1. MnCoSi on a Ge (100) substrate: ML-r²SCAN with HSE06 band edges (remark: this method failed a lab check) ΦBn 0.52 eV